Crystal	Theory	Remark	Effective metal work function [eV]
NbW/amorphous HfSiO4 gate stack	ML-r2SCAN	a learned potential made the glass; this method failed a lab check	4.10